A fitted model's guesses for materials that may not exist

[ML-r2SCAN+rVV10] C2H4LiO5P (P2_1/c, #14): cohesion energy = 4.76 eV/atom
[ML-r2SCAN+rVV10] InMgSb (Pnma, #62): C66 = 16.7 GPa
[ML-r2SCAN shifted to the HSE06 gap with spin–orbit coupling] Ca10Si2BiN3 (P2_1, #4): refractive index for 589 nm light polarised parallel to the c-axis = 3.32
[ML-r²SCAN] TaRhO4 (I4_1md, #109), at 300 kelvin: κ_L at 100 nm grain size = 8.6 W/(m·K)